{"compound": "rhombohedral BaSr2WO6", "space_group": "R-3, no. 148", "method": "an ML model of a calculation of effective masses (r²SCAN on HSE06's structure, without spin-orbit coupling)", "direction-averaged hole mass [m_e]": 4.0}
{"compound": "LaZr3F15", "space_group": "R-3c", "method": "ML-r2SCAN", "hole effective mass [m_e]": 14.8}
{"compound": "tetragonal Be4ZnCdGe6Te12", "space_group": "I4mm, no. 107", "method": "ML-r²SCAN+rVV10", "hole effective mass [m_e]": 0.264}
{"compound": "tetragonal Ta4Rh5Ga5", "space_group": "I-4, no. 82", "method": "ML-r2SCAN", "hole effective mass [m_e]": 1.77}